Surrogate-model predictions

When the In_C substitutional defect next to substitutional N on the C site in cubic diamond (C) is calculated with ML-estimated HSE06 (remark: shallow levels aren't counted), the transition level above valence band (0/-1) is 4.72 eV.
When the nearest-neighbour pair of Ga at a site normally held by Sn and the S-on-O substitution in alpha-SnO is calculated with estimated HSE06 (remark: shallow levels aren't counted), the (0/-1) level measured from the valence band maximum is 0.29 eV.
We ran estimated HSE06 on the Mn_Zn-Cu_i pair in wurtzite ZnO in P63mc (remark: shallow levels aren't counted) and found that its transition level above valence band (+2/+1) is 0.83 eV.
We ran ML-predicted HSE06 on Te on O's site next to interstitial F in monoclinic HfO2 (remark: shallow levels aren't counted) and found that its energy of the -1/-3 transition above the valence band top is 5.61 eV.